A fitted model's guesses for possibly hypothetical materials (not simulated directly)

[ML-r²SCAN] amorphous Si15Ge18S67 (remark: a learned potential made the glass): static dielectric constant = 5.4
[ML-r²SCAN] melt-quenched amorphous MgZrOx (Mg:Zr = 93:7) (remark: a learned potential made the glass): static dielectric constant = 11
[ML-r²SCAN] amorphous Si50B36Al14 oxide (remark: a learned potential made the glass): static dielectric constant = 4.0
[ML-r²SCAN] melt-quenched amorphous Si-Al-O-N (cation ratio Si:Al = 53:47, N/(N+O) = 0.17) (remark: a learned potential made the glass): static dielectric constant = 6.6
[ML-r²SCAN] melt-quenched amorphous Ga–Si–Sb–Te (23 at.% Ga, 28 at.% Si, 28 at.% Sb and 21 at.% Te) (remark: a learned potential made the glass): static dielectric constant = 22
[ML-r²SCAN] amorphous Al67Se33 oxynitride with 26% N (remark: a learned potential made the glass): static dielectric constant = 10
[ML-r²SCAN] melt-quenched amorphous SiNH (atomic ratio Si:N:H = 67:15:18, ρ = 1.956 g/cm³) (remark: a learned potential made the glass): static dielectric constant = 11
[ML-r²SCAN] amorphous Si73Zr22B5 oxide (remark: a learned potential made the glass): static dielectric constant = 5.8
[ML-r²SCAN] melt-quenched amorphous LaBaOx (La:Ba = 94:6) (remark: a learned potential made the glass): static dielectric constant = 25
[ML-r²SCAN] melt-quenched amorphous Si-B-O-N (cation ratio Si:B = 91:9, N/(N+O) = 0.69) (remark: a learned potential made the glass): static dielectric constant = 6.9
[ML-r²SCAN] melt-quenched amorphous Si0.66B0.25Zr0.09Ox (remark: a learned potential made the glass): static dielectric constant = 4.4
[ML-r²SCAN] melt-quenched amorphous Sb–B–Te–Se (12 at.% Sb, 26 at.% B, 35 at.% Te and 27 at.% Se) (remark: a learned potential made the glass): static dielectric constant = 16
[ML-r²SCAN] amorphous Hf63Si26Al11 oxide (remark: a learned potential made the glass): static dielectric constant = 13
[ML-r²SCAN] melt-quenched amorphous Sr0.42Na0.31P0.21Ba0.06Ox (remark: a learned potential made the glass): static dielectric constant = 11
[ML-r²SCAN] melt-quenched amorphous Ge–Te–Se (40 at.% Ge, 32 at.% Te and 28 at.% Se) (remark: a learned potential made the glass): static dielectric constant = 20
[ML-r²SCAN] amorphous Te61Ta39 oxide (remark: a learned potential made the glass): static dielectric constant = 22